ML-DFT (r2SCAN) gives the La-Cu-Ni-Rh compound La12Cu2NiRh2 in No. 2 a predicted band gap of 0.00 eV.
ML-HSE06 + SOC gives In0.5Al0.5As/In0.375Al0.625As0.5Sb0.5 on In0.375Al0.625As(001) (remark: this method failed a lab check) a hole barrier from the first layer into the second of -0.61 eV.